Machine-learning estimates for known or invented materials.

Formula  Symmetry  System  Theory  Remark  Result
Gd$_2$AsO$_5$  P$\bar{1}$  temperature: 300 K  ML-r²SCAN  -  isotopically pure κ$_{ph}$ 2.14 W/m·K
Nb$_2$Rh$_9$Cu  P4/mmm  -  ML-r²SCAN  -  E$_{form}$ -0.35 eV per atom
Mg$_2$Zn$_2$TeSe$_3$  C2  -  ML-HSE06  -  estimated E$_{gap}$ 2.77 eV
Ba$_3$Mg$_4$  P4$_2$/mnm  -  ML-r²SCAN  without LO-TO splitting  highest-frequency Γ mode without LO–TO splitting 216 cm^-1
YMgGa  P-62m  neutral Y vacancy, Y-rich  ML-r²SCAN  -  E$_{form}$ 3.36 eV
Zn14H28Co3I6O20P4  P-1  -  ML-r2SCAN+rVV10  -  E$_{form}$ -1.03 eV per atom
amorphous silicon zirconium phosphorus oxynitride (Zr/(Si+Zr+P) = 0.09, P/(Si+Zr+P) = 0.03, N/(N+O) = 0.36)  -  -  ML-r2SCAN with HSE06's shift  a learned potential made the glass; this method failed a lab check  estimated Tauc band gap 4.14 eV
Al$_{0.8125}$Ga$_{0.1875}$As/AlAs$_{0.4375}$P$_{0.5}$Sb$_{0.0625}$, (001) orientation, at the in-plane lattice constant of GaAs  -  -  ML-HSE06 + SOC  this method failed a lab check  conduction band step from Al$_{0.8125}$Ga$_{0.1875}$As to AlAs$_{0.4375}$P$_{0.5}$Sb$_{0.0625}$ -0.32 eV
CsScIn2Br6  R-3  -  ML-r2SCAN+rVV10  -  electron band mass 4.2 m_0
SrZnO$_2$  P$\bar{4}$m2  Zn vacancy hopping, ion charge: 2, path: the easiest  ML-r2SCAN on a learned potential's paths  -  barrier height for migration 1.44 eV
SrGeO3/NaSbO3 on SrTiO3(001)  -  -  an ML model of a dielectric-dependent hybrid + SOC  this method failed a lab check  conduction band step from SrGeO$_3$ to NaSbO$_3$ 0.26 eV
NaCoTiSe$_3$  I4$_1$/a  -  ML-r2SCAN+rVV10  -  electron band mass 1.41 m_0